# Neural-network predictions for materials that may not exist (not simulated directly)

CaBa2Li4Si2N6 in C2/m, substitutional Cr impurity at the Ba site; ML-r2SCAN with HSE06 band edges (remark: further charges may be stable); acceptor ionization energy (0/-): 2.6 eV
non-crystalline tantalum bismuth zirconium oxide (Bi/(Ta+Bi+Zr) = 0.44, Zr/(Ta+Bi+Zr) = 0.1); ML-DFT (r2SCAN) (remark: a learned potential made the glass); static dielectric constant: 25